Approximate values from a learned model for real and hypothetical materials (not simulated directly):

ML-r2SCAN+rVV10 predicts that Sc2AsSe in R-3m, No. 166 has a largest intraband plasma frequency of 4.75 eV.

ML-r²SCAN predicts that Y2KGe in Amm2, No. 38 has a largest intraband plasma frequency of 2.04 eV.

ML-r2SCAN+rVV10 predicts that ordered Zr5Se0.5Te1.5 in P4mm, No. 99 has a largest intraband plasma frequency of 3.33 eV.

ML-r²SCAN gives TbNiAl4 in Cmcm a largest intraband plasma frequency of 5.25 eV.

ML-r²SCAN predicts that Ga6InSb in P4/mmm has a largest intraband plasma frequency of 9.28 eV.

ML-r²SCAN gives Fr3InCd2F9 in C2/m, No. 12 a largest intraband plasma frequency of 2.52 eV.

ML-r²SCAN predicts that YMg3Zn2 in Cm, No. 8 has a largest intraband plasma frequency of 4.89 eV.

ML-r²SCAN gives SrZrNi2Ge2C in I-42d a largest intraband plasma frequency of 3.67 eV.

ML-r²SCAN gives RhPdIn5 in P4/mmm, No. 123 a largest intraband plasma frequency of 6.50 eV.

ML-r²SCAN predicts that TiFeNiPt in Pmmm, No. 47 has a largest intraband plasma frequency of 4.13 eV.

ML-r²SCAN predicts that TaTiAu6 in C2/m, No. 12 has a largest intraband plasma frequency of 4.12 eV.

ML-r²SCAN gives La6NiGe2 in P-62m, No. 189 a largest intraband plasma frequency of 2.24 eV.

ML-r²SCAN predicts that Y4MnBr2Cl3 in C2/m, No. 12 has a largest intraband plasma frequency of 1.91 eV.

ML-r²SCAN predicts that Hf2Y in C2/m, No. 12 has a largest intraband plasma frequency of 3.07 eV.

ML-r²SCAN gives Zr6ZnC4 in Cmcm, No. 63 a largest intraband plasma frequency of 3.42 eV.

ML-r²SCAN predicts that Ba4ZnO in P4/nmm, No. 129 has a largest intraband plasma frequency of 2.12 eV.

ML-r²SCAN predicts that Mg4Ni5Sn6 in R3m, No. 160 has a largest intraband plasma frequency of 6.00 eV.

ML-r²SCAN predicts that eta-Fe5Si3 has a largest intraband plasma frequency of 2.33 eV.

ML-r²SCAN gives ScRuInAl4 in P4/mmm a largest intraband plasma frequency of 4.83 eV.

ML-r²SCAN gives La3YAl3Sb2 in P-62m, No. 189 a largest intraband plasma frequency of 2.38 eV.

ML-r²SCAN predicts that Pd2AsTe in P21/c, No. 14 has a largest intraband plasma frequency of 3.83 eV.

ML-r²SCAN predicts that Hf3Ti3GePd5 in Pm, No. 6 has a largest intraband plasma frequency of 2.50 eV.

ML-r²SCAN gives YCoRhSi2 in I-4m2, No. 119 a largest intraband plasma frequency of 4.76 eV.

ML-r²SCAN predicts that MgPdIn11 in C2/m, No. 12 has a largest intraband plasma frequency of 6.39 eV.